Machine-learning estimates, not calculations

Y(0001) on HfSi(111) (FeB structure) was studied in surrogate r²SCAN+rVV10 (remark: this method has passed no lab check, and failed one on pairs that react), where its work of separation (WoS) equals 2.72 J m-2.